Estimates, from a fitted model

# ML-estimated fundamental gap [eV]; ML-estimated heat of formation [eV/at.]
Rb0.97Li0.03NaS: 3.2 -1.3
CdSi: 0.70 0.09
InSb0.98As0.02: 0.17 -0.16
Mg0.52Mn0.48GeN2: 2.8 -0.61
BaGeIn2S6 (R3): 2.9 -1.1
S5Ti: 1.0 -0.75
Mg0.06Ca0.94SnO3: 4.5 -2.6
F7SrTa: 7.5 -3.7